Machine-learning estimates, not calculations

Mg-ended aluminium diboride-structured MgB₂(0001) covered by CuPd(110) by estimated r2SCAN+rVV10 (remark: this method has passed no lab check, and failed one on pairs that react) → W_sep 3.48 J/m²
cubic Nb₃Al₂C(110)/pyrochlore Bi₂Ru₂O₇(110) by estimated r2SCAN+rVV10 → W_sep 3.75 J/m²
tetragonal Cu₂CdSnS₄(001)/monoclinic Ba₂ZnO₃(001) by estimated r2SCAN+rVV10 → W_sep 0.72 J/m²
Fm-3m VN(100) on Ccce AuSn4(110) by estimated r2SCAN+rVV10 → W_sep 0.9 J/m²